# Machine-learning estimates for materials that may not exist (not calculations)

[ML-r²SCAN] monoclinic LiVO(O2) (space group #12): formation energy from the elements = -2.52 eV atom⁻¹
[ML-r2SCAN+rVV10] tetragonal calcium tin oxide Ca4SnO5 (space group #79): formation energy from the elements = -2.87 eV atom⁻¹